Estimated by a model fitted to DFT

ML-predicted DFT-HSE06 predicts that S on C's site next to S on C's site in 4H-SiC (P63mc) has a binding energy of the complex for neutral defects (energy cost of separating the pair) of 0.27 eV.
ML-predicted DFT-HSE06 gives interstitial Cr next to interstitial vanadium (V, which isn't a vacancy) in HfO2 (Pca21) a binding energy of the complex for Fermi level at the host's own trapped hole's level (energy cost of separating the pair) of -1.68 eV.
ML-estimated DFT-HSE06 predicts that the phosphorus-vacancy pair (P_Al–V_O) in theta-alumina (#12) has a binding energy of the complex for neutral defects (energy cost of separating the pair) of 1.17 eV.
surrogate DFT-HSE06 predicts that the nitrogen-lithium pair (N_Ga–Li_i) in gallium nitride (GaN) has a binding energy of the complex for N_Ga^- + Li_i^+ ⇌ (N_Ga-Li_i)^0 (energy cost of separating the pair) of 1.74 eV.